Predictions of a model fitted to DFT for materials that may not exist (not calculations).

LaSi on Cd2SeTe(110) / ML-DFT (r2SCAN) / interface energy: -1.08 J/m²
NbIr contact on CdSe(10$\bar{1}$0) / ML-DFT (r2SCAN) / interface energy: 0.92 J/m²
Nb$_3$Ga$_2$ contact on Si(001), with segregated Mo / ML-DFT (r2SCAN) / interface energy: 0.88 J/m²
V$_2$C contact on β-Ga$_2$O$_3$(001) / ML-DFT (r2SCAN) / interface energy: 0.78 J/m²
Hf5Ga3 on AlN(0001) / ML-DFT (r2SCAN) / interface energy: 1.89 J/m²
BaSi$_6$ contact on In$_2$AsP(001) / ML-DFT (r2SCAN) / interface energy: -0.71 J/m²
Rh$_2$Si contact on 3C-SiC(110) / ML-DFT (r2SCAN) / interface energy: 1.80 J/m²
ZrCu$_5$ contact on ZnO(000$\bar{1}$) / ML-DFT (r2SCAN) / interface energy: -1.52 J/m²
Nb$_3$Ga contact on CdSe(0001) / ML-DFT (r2SCAN) / interface energy: 0.18 J/m²
Ni$_2$P contact on ZnSe(110) / ML-DFT (r2SCAN) / interface energy: 1.18 J/m²
NbAu$_2$ contact on GaSb(001) / ML-DFT (r2SCAN) / interface energy: 0.94 J/m²
Eu contact on CdS(000$\bar{1}$) / ML-DFT (r2SCAN) / interface energy: -5.10 J/m²